Values estimated by a neural network for possibly hypothetical materials (not first-principles results)

Mg15MnCu6Ni3Rh3 in P-3m1; ML-r2SCAN; bulk modulus (K): 85 GPa
Mg4In3Pd2 in C2/m; ML-r2SCAN; bulk modulus (K): 61 GPa
Ru3NbSn2 in P-3m1; ML-r2SCAN; bulk modulus (K): 219 GPa
AgSbS2 (silver antimony sulfide) in Pnma; ML-r²SCAN+rVV10; bulk modulus (K): 37 GPa